ML estimates for materials that may not exist (not simulated directly).

ML-DFT (r2SCAN) run on ScMgGaSn (No. 47) finished: product of bulk resistivity and mean free path (ρ0λ) along the optimal axis = 11.3 ×10⁻¹⁶ Ω m²
ML-DFT (r2SCAN) run on Y4Ga14Ni2Ge7P (No. 139) finished: product of bulk resistivity and mean free path (ρ0λ) along the optimal axis = 19.3 ×10⁻¹⁶ Ω m²